Surrogate-model predictions

At the surrogate HSE06 level, a single Hf vacancy as a nearest neighbour of a single Hf vacancy in monoclinic HfO2 (P21/c) shows a binding energy (positive if they attract) (between neutral defects) of 1.13 eV.
At the ML-estimated HSE06 level, substitutional Cu on the C site and a single C atom replacing Si on neighbouring sites in 4H-SiC (P63mc) shows a binding energy with pair and constituents neutral of 2.08 eV.